Estimated by a model fitted to DFT

ML-HSE06 predicts that the Mo–vacancy complex (Mo_Zn–Va_Zn) in wurtzite ZnO (remark: shallow levels aren't counted) has an E_c − ε(1+/0) of 1.05 eV.

ML-estimated r²SCAN predicts that Ti-vacancy-assisted migration of Ti-site Fe in TiO2 (P42/mnm, no. 136) (rutile, net charge -5) has a migration barrier of 1.64 eV.

ML-estimated HSE06 gives the Br–Ti complex (Br_S–Ti_W) in tungstenite (WS2) (P63/mmc, no. 194) an E_bind (positive = bound) for neutral pair from neutral constituents of 2.16 eV.

ML-estimated HSE06 predicts that C on Te's site next to interstitial Te in zinc-blende CdTe (F-43m) has an E_bind (positive = bound) for E_F at the CBM of -0.68 eV.

ML-HSE06 predicts that the As–Ge complex (As_N–Ge_Al) in w-AlN has an E_bind (positive = bound) for As_N^•• + Ge_Al^• ⇌ (As_N-Ge_Al)^••• of -0.84 eV.

ML-HSE06 predicts that the Al–Sn complex (Al_Ga–Sn_Ga) in zinc-blende GaP has an E_bind (positive = bound) for Al_Ga^× + Sn_Ga^• ⇌ (Al_Ga-Sn_Ga)^• of 0.02 eV.

ML-estimated HSE06 predicts that the N–Cr complex (N_P–Cr_i) in zinc-blende InP has an E_bind (positive = bound) for neutral pair from neutral constituents of 0.36 eV.

ML-estimated HSE06 predicts that the Ga–vacancy complex (Ga_O–Va_O) in monoclinic ZrO2 has an E_bind (positive = bound) for Ga_O^× + Va_O^•• ⇌ (Ga_O-Va_O)^•• of 1.29 eV.

estimated HSE06 predicts that the Mg–vacancy complex (Mg_Si–Va_O) in sinoite (Si2N2O) has an E_bind (positive = bound) for Mg_Si^× + Va_O^× ⇌ (Mg_Si-Va_O)^× of 4.01 eV.

ML-HSE06 gives La on Sn's site next to Nb on Sn's site in rutile SnO2 (P42/mnm) an E_bind (positive = bound) for E_F at midgap of 0.8 eV.

surrogate HSE06 predicts that the Mg–Fe complex (Mg_Y–Fe_i) in cubic Y2O3 (remark: shallow levels aren't counted) has an E_c − ε(2+/1+) of 3.89 eV.

estimated HSE06 predicts that the Sc–Sc complex (Sc_La–Sc_La) in rhombohedral perovskite LaAlO3 (remark: shallow levels aren't counted) has an ε(2+/0) − E_v of 0.33 eV.

ML-HSE06 predicts that the La–Sc complex (La_Zr–Sc_Si) in ZrSiO4 (I41/amd, no. 141) (remark: shallow levels aren't counted) has an ε(1-/2-) − E_v of 1.13 eV.

ML-HSE06 gives Si on O's site next to interstitial Fe in HfZrO4 (Pc) (an ordered alloy) an E_bind (positive = bound) for Si_O^•••••• + Fe_i^•• ⇌ (Si_O-Fe_i)^•••••••• of -0.89 eV.

ML-predicted r²SCAN gives Ta diffusing interstitially in La2O3 (P-3m1, no. 164) (hexagonal, doubly positive) a migration barrier of 1.87 eV.

ML-predicted HSE06 predicts that the Br–Sc complex (Br_N–Sc_Ga) in α-GaN (remark: shallow levels aren't counted) has an ε(2+/0) − E_v of 2.88 eV.